Estimates, from a fitted model

Columns: ML-estimated fundamental gap [eV]; ML-estimated shear modulus [GPa]; ML-estimated formation enthalpy [eV/atom]; ML-estimated room-temperature thermal conductivity [W/(m K)]; ML-estimated Young's modulus [GPa]
BaH2S2 (P2_12_12_1) 4.07 10.6 -1.14 1.99 27.0
CsBiTe2 0.54 14.4 -0.63 0.57 36.6
TiAs0.4P0.6O4 3.17 45.1 -2.69 2.42 119
Ag2PrO3 1.42 31.2 -1.62 1.67 84
H2CdSe2 2.75 8.1 -0.28 2.12 21.0
BaH0.5Br1.5 5.40 15.0 -2.17 1.36 37.5
LiAg3S2 1.31 15.6 -0.46 0.51 40.5
Na2CuSbS2.76Se0.24 1.73 14.3 -0.77 0.62 36.4
Rb2Ge0.98Si0.02S3 3.07 7.8 -1.14 0.81 20.1
Dy4Zr(SeO)4 1.22 47.4 -3.00 1.70 119
KSbO2 2.88 15.6 -1.68 2.01 39.6
huntite-type Al3B4EuO12 3.35 93 -3.13 8.4 243
Nb2Tl3Cu0.95Na0.05Se12 0.86 12.9 -0.48 0.67 33.5
EuZr0.9Ti0.1N2 1.13 108 -1.77 4.93 261
Ni0.04Co0.96Re2O6 0.70 83 -1.61 7.3 220
Sc0.34Ga0.66N 3.63 83 -1.12 13.5 214
Li4.45Cr0.55TeO6 2.73 60 -2.05 2.32 144
GdI0.2Cl0.8O 5.28 34.7 -3.34 2.34 84
Os0.1Ru0.9S2 1.39 130 -0.69 15.5 311
Ag2BeSiO4 3.14 40.4 -1.99 1.81 109
Cs2KFeCl6 2.22 8.5 -1.87 0.98 22.1
Na2.7Rb0.3YCl6 6.34 10.0 -2.34 1.09 25.0
LuAl3Cd4O10 3.62 51 -2.52 3.18 137
DyAs0.5V0.5TeO6 3.20 38.1 -2.30 1.55 99